formula  symmetry  system  method  remark  ionization potential [eV]
(010)-oriented Ca₃ZnO₄ surface  No. 8  from the bulk band edges  ML-HSE06  -  5.0
(100)-oriented BaBi₂Ta₂O₉ surface  No. 41  from the bulk band edges  ML-HSE06  -  7.6
(111)-oriented AlGaF₆ surface  No. 225  from the bulk band edges  ML-HSE06  -  12.1
(110)-oriented ZnN₃ surface  No. 44  from the bulk band edges  ML-HSE06  -  6.4
H7C4N4O5  P-1  (001) surface, from the bulk band edges  ML-r2SCAN  -  6.5
(110)-oriented Mg₃MnSe₄ surface  No. 31  from the bulk band edges  ML-r2SCAN+rVV10  -  6.3
(100)-oriented K₂OsCOCl₅ surface  No. 62  from the bulk band edges  ML-HSE06  -  7.0
(010)-oriented SmZrO₂N surface  No. 31  from the bulk band edges  ML-r2SCAN  4f levels left out  5.1